orthorhombic Y4GaCSi (Cmcm, no. 63)
functional: ML-r2SCAN meta-GGA
optical reflectivity R at 450 nm: 41 %